Machine-learning estimates, not calculations

1. α-Al2O3, Fe occupying one Al site paired with Be substituting for Al at nearest-neighbour distance: ML-HSE06 binding energy of the +1 complex 0.69 eV
2. HfO2 in Pca21, nearest-neighbor pair of substitutional Nb on the Hf sublattice and Mn substituting for Hf: ML-estimated HSE06 fixed-charge binding energy (q = +1) 0.13 eV
3. silicon, selenium substituting for silicon paired with a chromium atom at an interstitial site: ML-HSE06 binding energy (positive if they attract) (between neutral defects) 0.98 eV
4. monoclinic ZrO2, nearest-neighbor pair of strontium substituting for zirconium and substitutional oxygen on the zirconium sublattice: ML-predicted HSE06 neutral complex dissociation energy 1.97 eV
5. wurtzite GaN in P63mc, complex of substitutional Hf on the Ga site and a single F interstitial at nearest-neighbour separation: ML-HSE06 binding energy for Hf_Ga(+1) + F_i(+1) → Hf_Ga–F_i(+2) 0.01 eV